Y2BaO4 (Pnma, orthorhombic), O_i diffusion, ion charge: -2, path: the easiest | ML-r2SCAN on a learned potential's paths | barrier height for migration 0.67 eV
La2RaO2F4 (I4/mmm, tetragonal) | ML-r2SCAN, quasi-harmonic to first order | average linear CTE at 300 K (r2SCAN) 15.1 10⁻⁶/K